In₀.₁₂₅Ga₀.₈₇₅As₀.₀₆₂₅P₀.₉₃₇₅/Al₀.₆₈₇₅In₀.₃₁₂₅P heterojunction, (001) orientation, at the in-plane lattice constant of In₀.₃₁₂₅Ga₀.₆₈₇₅As / ML-HSE06 with spin–orbit coupling / predicted band gap E_g of the first layer: 1.27 eV
Ga₀.₃₁₂₅In₀.₆₈₇₅As/In₀.₁₂₅Al₀.₆₂₅Ga₀.₂₅Sb heterojunction, (001) orientation, at the in-plane lattice constant of InP / ML-HSE06 with spin–orbit coupling / predicted band gap E_g of the first layer: 0.472 eV